Formula & Space group & Method & Estimated Eg [eV] \\
\hline
Ir3C2NO12 & R-3c & ML-DFT-HSE06 & 0.56 \\
Na3In3As4P2 & #72 & ML-evGW0 & 1.38 \\
HfTiIr2As2 & #6 & ML-DFT-HSE06 & 1.03 \\
MgCoF6 & #148 & ML-HSEsol & 3.67 \\